Estimated by a model fitted to DFT

Pnma CoB(001) on Cmc21 MoP2(010) / ML-estimated r²SCAN+rVV10 / work per unit area to separate the interface into two free surfaces 3.67 J m⁻²